Gd2Ni4BiAs3 (P-4m2, No. 115) was studied in ML-DFT (r2SCAN), where its Im ε_inter at ħω = 5 eV equals 9.1.

PtBGe (Pnma) was studied in ML-DFT (r2SCAN), where its Im ε_inter at ħω = 5 eV equals 10.4.

BaZnNiGe2 (I-4m2) was studied in ML-DFT (r2SCAN), where its Im ε_inter at ħω = 5 eV equals 8.06.

RhPt2Sn4 (R-3m, No. 166) was studied in ML-DFT (r2SCAN), where its Im ε_inter at ħω = 5 eV equals 7.94.

LaMg11Ag (C2/m, No. 12) was studied in ML-DFT (r2SCAN), where its Im ε_inter at ħω = 5 eV equals 1.66.

Y2Ag5Zn12 (R-3m) was studied in ML-DFT (r2SCAN), where its Im ε_inter at ħω = 5 eV equals 5.26.

Sc32Be2InBi8Sb7C14 (Cmmm, No. 65) was studied in ML-DFT (r2SCAN), where its Im ε_inter at ħω = 5 eV equals 9.4.

ScI5Mo6 (Immm) was studied in ML-DFT (r2SCAN), where its Im ε_inter at ħω = 5 eV equals 8.5.

Within ML-DFT (r2SCAN), Zr2CS (C2/c, No. 15) is found to have an Im ε_inter at ħω = 5 eV of 9.1.

Within ML-DFT (r2SCAN), Pd4BiHf3 (Imm2, No. 44) is found to have an Im ε_inter at ħω = 5 eV of 11.8.

GeNiZn2 (Cmcm, No. 63) was studied in ML-DFT (r2SCAN), where its Im ε_inter at ħω = 5 eV equals 9.2.

Within ML-DFT (r2SCAN), ScNiSi2 (P4/mnc) is found to have an Im ε_inter at ħω = 5 eV of 10.4.